Machine-learning estimates, not calculations

Formula; Method; Remark; Work of separation [J/m²]
Al(111) on SrVO3(110); ML-predicted r²SCAN+rVV10; this method has passed no lab check, and failed one on pairs that react; 1.27
Pm-3m SrHg(111)/Pm-3m ThTe(111) interface; ML-predicted r²SCAN+rVV10; -; 2.15
Ca(001) on Ta-terminated ε-TaN-type TaN(0001); ML-predicted r²SCAN+rVV10; this method has passed no lab check, and failed one on pairs that react; 2.88
Pmn2_1 TaIrTe4(001)/Fm-3m Ni(111) interface; ML-predicted r²SCAN+rVV10; -; 1.63